1. Pt (111)–VC (001) interface: ML-r2SCAN+rVV10 spacing 2.01 Å
2. Al0.125Ga0.875As0.9375P0.0625–In0.25Al0.75As0.75P0.25 heterointerface (substrate: Ge(110)): ML-HSE06+SOC estimated second layer's gap 1.78 eV
3. melt-quenched amorphous Te–Ge–Si–O (20 at.% Te, 7.3 at.% Ge, 6 at.% Si and 66.7 at.% O): ML-r2SCAN+rVV10 (remark: a learned potential made the glass) mean coordination of the cations 4.12
4. RbBa2P5O15 (Pc, monoclinic): ML-DFT-r2SCAN formation energy with spin-orbit coupling -2.69 eV/atom
5. Y7Sc2Ge7Te3O21 (P1): ML-r2SCAN+SOC valence spin splitting coefficient α 0.1133 eV Å
6. La3Zn2In3CuO6 (Cc, monoclinic): ML-DFT-r2SCAN elastic constant (C66) 31.9 GPa
7. K3Zn2 (R-3, rhombohedral): ML-DFT-r2SCAN Young's modulus 10.0 GPa
8. AgPt5S8 (F-43m, cubic): ML-DFT-r2SCAN colour CIELAB (L*) 71.2